Estimates, from a fitted model

Columns: ML-estimated fundamental gap [electron volts]; ML-estimated Debye temperature [K]; ML-estimated compression modulus [GPa]
Cs2S7.68Ge3CdSe0.32 = 3.1 190 21
MnBa2O4 = 1.4 340 90
LiZn1.92Mg0.08GaO4 = 4.1 470 110
Cs2H3C3Br3O4 = 4.3 140 10
TiOS0.98Se0.02 (space group P-3m1) = 1.1 410 70
Cu2Zn0.46Cd0.54SnS4 = 1.4 280 68
Se0.03S0.97 = 2.6 180 10
AgLaTe2 = 1.2 190 45